# Neural-network predictions for materials that may not exist (not first-principles results)

Within ML-r²SCAN, monoclinic TiS4In (C2/m, no. 12) is found to have a longitudinal sound speed of 4.2 km/s.

Within ML-r²SCAN, AlZn2In6Pd3 (P3m1) is found to have a longitudinal sound speed of 3.8 km/s.

tetragonal AsO(RuO4) (P4/n, no. 85) was studied in ML-r²SCAN+U+rVV10, where its longitudinal sound speed equals 4.8 km/s.

tetragonal LiInS2 (I-42d, no. 122) was studied in ML-r²SCAN, where its longitudinal sound speed equals 4.4 km/s.

Within ML-r²SCAN, tetragonal LaBi4Sn6 (I-42m, no. 121) is found to have a longitudinal sound speed of 2.8 km/s.

orthorhombic SrCaCoSi3 (Fmmm, no. 69) was studied in ML-r²SCAN, where its longitudinal sound speed equals 6.1 km/s.

rhombohedral CaFeCo6Sn2 (R-3m, no. 166) was studied in ML-r²SCAN, where its longitudinal sound speed equals 4.8 km/s.

monoclinic Sc3Hf2TiN6 (C2/m, no. 12) was studied in ML-r²SCAN, where its longitudinal sound speed equals 8.0 km/s.

CaSe(BO3)2 (C2/c) was studied in ML-r²SCAN+U, where its longitudinal sound speed equals 6.9 km/s.

BaLa19 (P4/mmm) was studied in ML-r²SCAN, where its longitudinal sound speed equals 2.6 km/s.

Within ML-r²SCAN, tetragonal LaRhPdGeAl (P4/nmm, no. 129) is found to have a longitudinal sound speed of 4.8 km/s.

Mn4Mg3Hf (P4/mmm) was studied in ML-r²SCAN, where its longitudinal sound speed equals 4.6 km/s.

Within ML-r²SCAN, monoclinic Ba7Sc14Nb5As7O7 (Pm, no. 6) is found to have a longitudinal sound speed of 4.9 km/s.

Within ML-r²SCAN, orthorhombic Cr2SnO4 (Fddd, no. 70) is found to have a longitudinal sound speed of 5.4 km/s.

Within ML-r²SCAN, tetragonal VFeCo2Pd6 (P4mm, no. 99) is found to have a longitudinal sound speed of 5.1 km/s.

Within ML-r²SCAN, ScNiGa5 (P4/mmm) is found to have a longitudinal sound speed of 4.9 km/s.